Estimates, from a fitted model

Columns: ML-estimated bulk modulus [GPa]; ML-estimated Debye temperature [K]; ML-estimated fusion temperature [kelvins]
CsSiTe₃ = 12 115 845
Co₄P₁₂Y = 150 625 1572
H₂NiO₅Se = 54 403 843
P₇Re₃ = 210 557 1933
Dy2Os2O7 = 200 411 2053
Cl₆MgNi₂ = 24 243 969
C₂K₂O₆Sr [No. 166] = 41 328 1139
Bi₁₂Fe₄Na = 58 152 748